Surrogate-model predictions for possibly hypothetical materials.

Task: estimate the ML-HSE06 with spin–orbit coupling result for the interface of In₀.₁₂₅Ga₀.₈₇₅P with Al₀.₅₆₂₅Ga₀.₄₃₇₅As on a (001) Si₀.₃₇₅Ge₀.₆₂₅ substrate (remark: this method failed a lab check).
Answer: valence band offset ΔEv (positive if lower in Al₀.₅₆₂₅Ga₀.₄₃₇₅As) -0.11 eV

Task: estimate the ML-HSE06 with spin–orbit coupling result for In0.8125Al0.1875Sb/In0.3125Al0.25Ga0.4375As0.3125Sb0.6875 on GaSb(110) (remark: this method failed a lab check).
Answer: valence band offset ΔEv (positive if lower in In₀.₃₁₂₅Al₀.₂₅Ga₀.₄₃₇₅As₀.₃₁₂₅Sb₀.₆₈₇₅) 0.46 eV